Approximate values: calculated results with some random noise added.

The approximate DFT-r2SCAN prediction for the Q_d of vacancy-mediated gold diffusion on the silver sublattice in fcc Ag (Fm-3m) is 1.74 eV.
For the Q_d for vacancy-mediated germanium diffusion on the cobalt sublattice in hcp Co (P6_3/mmc), the approximate DFT-r2SCAN value is 2.61 eV.
Modelling vacancy-mediated copper diffusion on the niobium sublattice in bcc Nb (Im-3m) with approximate DFT-r2SCAN, one finds that the Q_d is 3.60 eV.
The short answer is that the approximate DFT-r2SCAN Q_d for vacancy-mediated aluminum diffusion on the tantalum sublattice in bcc Ta (Im-3m) is 3.6 eV.
